Surrogate-model predictions

Within ML-predicted r2SCAN+rVV10, a film of cubic GaAs(110) on cubic K2SnCl6(110) is found to have an interfacial work of separation of 0.29 J/m².

Within ML-predicted r2SCAN+rVV10, a film of orthorhombic LaRh(001) on 4H-CdBr2(0001) (remark: this method failed a lab check: work of separation) is found to have an interfacial work of separation of 0.69 J/m².

a film of cubic LaPt2(100) on hexagonal Ta3AlC2(0001) was studied in ML-predicted r2SCAN+rVV10, where its interfacial work of separation equals 3.63 J/m².

a film of fcc Rh(110) on defect chalcopyrite ZnAl2Se4(100) was studied in ML-predicted r2SCAN+rVV10 (remark: this method failed a lab check: work of separation), where its interfacial work of separation equals 1.96 J/m².

P63/mmc Os(10-11) on Fd-3m YIr2(111) was studied in ML-predicted r2SCAN+rVV10, where its interfacial work of separation equals 4.55 J/m².

a film of rhombohedral Bi(0001) on hexagonal AlN(0001)B was studied in ML-predicted r2SCAN+rVV10 (remark: this method failed a lab check: work of separation), where its interfacial work of separation equals 0.82 J/m².

a film of hexagonal Ta4AlC3(0001) on Heusler Co2MnGe(110) was studied in ML-predicted r2SCAN+rVV10, where its interfacial work of separation equals 4.74 J/m².

Within ML-predicted r2SCAN+rVV10, a film of C15 ZrW2(100) on cubic Cu3TaSe4(100) (remark: this method failed a lab check: work of separation) is found to have an interfacial work of separation of 2.2 J/m².

Within ML-predicted r2SCAN+rVV10, the Rh(001)/Sr-terminated SrVO3(001) (cubic perovskite structure) interface (remark: this method has passed no lab check, and failed one on pairs that react) is found to have an interfacial work of separation of 1.43 J/m².

Within ML-predicted r2SCAN+rVV10, a film of fcc Ag(100) on monoclinic Gd3BiO3(20-1) (remark: this method failed a lab check: work of separation) is found to have an interfacial work of separation of 1.73 J/m².

Within ML-predicted r2SCAN+rVV10, a film of tetragonal CoSn2(110) on zinc-blende AlSb(100) (remark: this method failed a lab check: work of separation) is found to have an interfacial work of separation of 1.85 J/m².

Within ML-predicted r2SCAN+rVV10, Zr(0001) on ThO2(111) (fluorite structure) (remark: this method failed a lab check: a work of adhesion's change between two substrates) is found to have an interfacial work of separation of 1.66 J/m².

CuZn(110) on Ti2N(111) (anti-rutile structure) was studied in ML-predicted r2SCAN+rVV10 (remark: this method has passed no lab check, and failed one on pairs that react), where its interfacial work of separation equals 2.56 J/m².

Within ML-predicted r2SCAN+rVV10, R-3c Al2O3(0001) on I4/mmm Sr4P2O(101) is found to have an interfacial work of separation of 2.13 J/m².

a film of hexagonal Be(10-11) on AlB2-type YSi2(11-20) was studied in ML-predicted r2SCAN+rVV10, where its interfacial work of separation equals 1.95 J/m².

Within ML-predicted r2SCAN+rVV10, a film of orthorhombic NbB(010) on rhombohedral CuAlO2(01-12) (remark: this method failed a lab check: work of separation) is found to have an interfacial work of separation of 1.87 J/m².

a film of cubic SrMg(111) on α-V3S(101) was studied in ML-predicted r2SCAN+rVV10, where its interfacial work of separation equals 1.98 J/m².

Within ML-predicted r2SCAN+rVV10, Im-3m Fe(110) on Pnma Ni2Ge(100) is found to have an interfacial work of separation of 3.7 J/m².

Im-3m Ta(110) on P4132 Mo3Al2C(100) was studied in ML-predicted r2SCAN+rVV10, where its interfacial work of separation equals 4.93 J/m².

Within ML-predicted r2SCAN+rVV10, a film of CsCl-type HoHg(110) on hexagonal Tc(10-10) is found to have an interfacial work of separation of 3.35 J/m².

the V(110)/SiO2(100) (rutile structure) interface was studied in ML-predicted r2SCAN+rVV10 (remark: this method failed a lab check: a work of adhesion's change between two substrates), where its interfacial work of separation equals 1.69 J/m².

a film of hexagonal Ti(10-10) on cubic PbTe(100) was studied in ML-predicted r2SCAN+rVV10 (remark: this method failed a lab check: work of separation), where its interfacial work of separation equals 2.19 J/m².

a film of L21 Co2FeAl(110) on orthorhombic Sc2Se3(001) was studied in ML-predicted r2SCAN+rVV10 (remark: this method failed a lab check: work of separation), where its interfacial work of separation equals 1.44 J/m².

Within ML-predicted r2SCAN+rVV10, a film of rutile IrO2(110) on orthorhombic Ba2PdF6(100) (remark: this method failed a lab check: work of separation) is found to have an interfacial work of separation of 2.2 J/m².

Within ML-predicted r2SCAN+rVV10, a film of orthorhombic Ru5Si3(010) on MAX-phase Ti2AlN(0001) is found to have an interfacial work of separation of 5.42 J/m².

Within ML-predicted r2SCAN+rVV10, a film of orthorhombic OsAs2(101) on tetragonal PrOI(001) is found to have an interfacial work of separation of 0.32 J/m².

Within ML-predicted r2SCAN+rVV10, a film of rock-salt LiH(100) on rhombohedral Sb2TeSe2(0001) is found to have an interfacial work of separation of 0.27 J/m².

a film of fcc Pt(111) on hexagonal BeO(0001)A was studied in ML-predicted r2SCAN+rVV10 (remark: this method failed a lab check: work of separation), where its interfacial work of separation equals 1.32 J/m².

the CuZn(110)/VSi2(0001) (C40 structure) interface was studied in ML-predicted r2SCAN+rVV10 (remark: this method has passed no lab check, and failed one on pairs that react), where its interfacial work of separation equals 2.83 J/m².

Within ML-predicted r2SCAN+rVV10, Pm-3n Nb3Ge(110) on P63/mmc NiAs(10-10) is found to have an interfacial work of separation of 4.43 J/m².

Within ML-predicted r2SCAN+rVV10, I-43d Y2C3(110) on Pnnm CaBr2(010) (remark: this method failed a lab check: work of separation) is found to have an interfacial work of separation of 0.73 J/m².

a film of L12 CuAu3(100) on orthorhombic Ta3N5(001) was studied in ML-predicted r2SCAN+rVV10 (remark: this method failed a lab check: work of separation), where its interfacial work of separation equals 1.67 J/m².